{"formula": "rhombohedral LaRhF6", "sg": "R-3", "case": "at T = 300 K", "xc": "ML-DFT (r2SCAN)", "τ_median of heat-conducting phonons [ps]": 3.02}
{"formula": "hexagonal La(0001)/orthorhombic Ba5Sb4(201)", "xc": "ML-r2SCAN+rVV10", "interface dipole [eV]": 0.74}
{"formula": "monoclinic NiPt2Te3", "sg": "C2/m", "xc": "ML-DFT (r2SCAN)", "total DOS at the Fermi energy [per eV per atom]": 0.513}
{"formula": "hexagonal Nb14MnSb", "sg": "P6422", "xc": "ML-DFT (r2SCAN)", "energy width ΔE of the hyperbolic window [eV]": 0.000}
{"formula": "IrNi5", "sg": "Cmmm", "xc": "ML-DFT (r2SCAN)", "ρ0λ product [×10⁻¹⁶ Ω m²]": 7.2}
{"formula": "hexagonal BaGeP", "sg": "P63/mmc", "xc": "ML-r2SCAN+rVV10", "Im ε_inter at ħω = 1 eV": 8.3}
{"formula": "trigonal CaMgNi2Ge2", "sg": "P-3m1", "xc": "ML-DFT (r2SCAN)", "ρ_calc [g/cm^3]": 5.35}
{"formula": "tetragonal Ba2PtIr3Zn4", "sg": "P-4m2", "xc": "ML-DFT (r2SCAN)", "total DOS at the Fermi energy [per eV per atom]": 0.383}
{"formula": "TiO2(100) (P42/mnm) on a wurtz-stannite Cu2HgSiSe4(110) substrate", "xc": "ML-r2SCAN+rVV10 with HSE06 band edges", "barrier height for electrons going from Cu2HgSiSe4 to TiO2 [eV]": -0.08}
{"formula": "orthorhombic dizinc titanate (Zn2TiO4)", "sg": "Imma", "case": "H in an interstitial position (H_{i})", "xc": "ML-r2SCAN, against HSE06's band edges", "depth of the deepest CTL from the closest band edge [eV]": 0.345}
{"formula": "hexagonal SrDyAsO", "sg": "P63mc", "xc": "ML-DFT (r2SCAN)", "B/G ratio": 1.75}
{"formula": "orthorhombic potassium tetrabromoindate (KInBr4)", "sg": "Pnna", "xc": "ML-r2SCAN+rVV10 and r2SCAN", "highest polar longitudinal optical phonon frequency [cm-1]": 245}
{"formula": "Ca2ZnGe3", "sg": "P63/mmc", "xc": "ML-DFT (r2SCAN)", "volume per atom [Å³ per atom]": 22.2}
{"formula": "half-Heusler LiAlSi(110) on an orthorhombic BaTiO3(010) substrate", "xc": "ML-r2SCAN+rVV10 with HSE06 band edges", "barrier height for electrons going from BaTiO3 to LiAlSi [eV]": 0.43}
{"formula": "triclinic C8H15Se3F", "sg": "P-1", "xc": "ML-r2SCAN+rVV10 shifted to the HSE06 gap", "long-wavelength refractive-index anisotropy": 0.133}
{"formula": "triclinic Li2CeSc3Cu2S8", "sg": "P-1", "xc": "ML-DFT (r2SCAN)", "splitting between the top valence band and the next same-spin band [eV]": 0.660}